These calculated values have been blurred a little, so none is exact.

When In0.875Al0.125As0.625P0.375/InP grown on InP(110) is treated with approximate HSE06 with spin–orbit coupling, the hole barrier from the first layer into the second is 0.31 eV.
Our approximate HSE06 with spin–orbit coupling estimate of the hole barrier from the first layer into the second for GaAs0.375Sb0.625/InAs0.4375Sb0.5625 grown on GaSb(001) (remark: a layer has next to no gap) is about -0.15 eV.
What does approximate HSE06 with spin–orbit coupling give for the hole barrier from the first layer into the second of Al0.0625Ga0.9375N/AlN grown on Al0.625Ga0.375N(0001) (remark: this method failed a lab check: barrier for holes)? about 0.44 eV.
When Si0.375Ge0.625/Ge0.9375Sn0.0625 on Ge(001) is treated with approximate HSE06 with spin–orbit coupling, the hole barrier from the first layer into the second is about -0.3 eV.
The approximate HSE06 with spin–orbit coupling number for the hole barrier from the first layer into the second of Al0.0625Ga0.9375As0.5625Sb0.4375/Al0.3125Ga0.6875As0.25Sb0.75 grown on InP(001) is about 0.0 eV.
What does approximate HSE06 with spin–orbit coupling give for the hole barrier from the first layer into the second of CdS/Cd0.3125Mg0.6875S0.875Te0.125 grown on InP(001)? -0.1 eV.
The hole barrier from the first layer into the second for Ge/Si0.5Ge0.5 grown on Si(110), according to approximate HSE06 with spin–orbit coupling, is 0.48 eV.
Using approximate HSE06 with spin–orbit coupling, we find that the hole barrier from the first layer into the second for MgS0.5625Te0.4375/Hg0.5625Mg0.4375S grown on InP(001) is 0.6 eV.
